Machine-learning estimates, not calculations

crystal; functional; remark; work of separation [J/m^2]
tetragonal TiAl(110)/tetragonal RbN₃(001) interface; ML-predicted r2SCAN+rVV10; this method failed a lab check: work of separation; 1.41
tetragonal Fe₂B(101)/hexagonal Lu(0001) interface; ML-predicted r2SCAN+rVV10; -; 3.8
R-3m Bi3Se4(0001) on P6/mmm TaB2(10-11); ML-predicted r2SCAN+rVV10; -; 0.95
Pd(001) on Ti-ended Ti2SnC(0001) (211 MAX structure); ML-predicted r2SCAN+rVV10; this method has passed no lab check, and failed one on pairs that react; 5.62
SiO₂(001) [I4̄2d]/tetragonal ZnAl₂Se₄(001) interface; ML-predicted r2SCAN+rVV10; -; 1.22
cubic Nb₃Sn(110)/hexagonal Mg(101̄0) interface; ML-predicted r2SCAN+rVV10; -; 2.56
tetragonal Ba₂HfS₄(001)/cubic CaO(100) interface; ML-predicted r2SCAN+rVV10; -; 0.48
orthorhombic CaAg(010)/orthorhombic BaZnOS(010) interface; ML-predicted r2SCAN+rVV10; this method failed a lab check: work of separation; 0.63
Cmcm TiSi2(021) on R-3m Sb(0001); ML-predicted r2SCAN+rVV10; -; 0.79
orthorhombic CaAg(010)/monoclinic Y₂Si₂O₇(010) interface; ML-predicted r2SCAN+rVV10; this method failed a lab check: work of separation; 1.08
tetragonal PtS(101)/cubic RbI(110) interface; ML-predicted r2SCAN+rVV10; -; 0.68
Fm-3m Co2FeAl(100) on Fm-3m TaC(100); ML-predicted r2SCAN+rVV10; -; 3.14